Estimates, from a fitted model

Columns: ML-estimated elastic constant C13 [GPa]; ML-estimated Debye temperature [K]
magnesium tellurite (MgTeO₃): 34, 383
CsBiF4: 23, 191
iridium diboride (IrB₂): 230, 423
GdInTeO₆: 100, 399
Mg₀.₉₉Mn₀.₀₁O₂H₂: 8, 576
Co₁.₄Sr₀.₆RhTaO₆: 130, 436
Al0.85Sc0.15N: 110, 834
GePt₃: 180, 237